Output of a DFT surrogate for materials that may not exist (not simulated directly):

Calculations on two-layer Ta2AsSe2 with ML-r2SCAN+rVV10 (remark: this method failed a lab check) yield a work of separation of 0.384 J/m².
Calculations on tetragonal GaHfPt6 in P4/mmm with ML-r2SCAN yield a plasma frequency of 3.42 eV.
With ML-r2SCAN+D3, we obtain for amorphous Si28Ga4Se36Te32 (remark: a learned potential made the glass) a formation energy of -0.21 eV/atom.
Calculations on the (010) surface of Ba8Ca3 in C2/m with ML-r2SCAN yield a surface energy of 0.34 J/m².
With ML-r2SCAN, we obtain for hexagonal Ge2Mn3Sc in P6_3/mmc an estimated band gap of 0.00 eV.
With ML-r2SCAN, we obtain for largely disordered Sr3Ag on top of a-Al2O3, with 2 interfacial O atoms per nm² (remark: a learned potential made the glass; this method failed a lab check) an effective work function of 3.14 eV.
Calculations on monoclinic Ga2Mg8Pt in C2/m with ML-r2SCAN yield a plasma frequency of 4.89 eV.
Calculations on a (40-1) slab of monoclinic OP2Ti6 in C2/m with ML-r2SCAN yield a work function of 3.76 eV.